In$_2$Ba$_2$SeS$_4$ (P2$_1$) (T = 300 K) was studied in ML-r2SCAN+rVV10, where its lattice thermal conductivity κ$_{pure}$ of isotopically pure material equals 0.93 W/m-K.
Within ML-r2SCAN+rVV10, Ga and Te on each other's sites in GaTe (C2/m) (charge: 0) is found to have a formation energy of a pair of neighbouring anti-site defects of 2.69 eV.
Within ML-r2SCAN, Zr$_6$AlN$_4$ (P6$_3$/mmc) is found to have a Drude plasma frequency of 2.69 eV.
Within ML-r2SCAN with HSE06's shift, amorphous Al47Si30Hf17La6 oxynitride with 25% N (remark: a learned potential made the glass; this method failed a lab check) is found to have an estimated optical band gap (Tauc) of 4.79 eV.
Within ML-r2SCAN+rVV10 with HSE06 band edges, 1L-ZrS$_3$ in contact with tungsten disilicide (110) (remark: this method failed a lab check) is found to have a Φ$_{Bn}$ of 0.10 eV.
Within ML-r2SCAN, Na2BeSiO4 (P1) is found to have a hole effective mass of 5.8 m₀.
the (100) lanthanum oxychloride surface (P4/nmm) (from the bulk band edges) was studied in ML-HSE06, where its ionisation energy equals 6.51 eV.
Within ML-r2SCAN, RbSb$_2$PS$_{10}$ (Pc) is found to have a shear modulus μ of 7.1 GPa.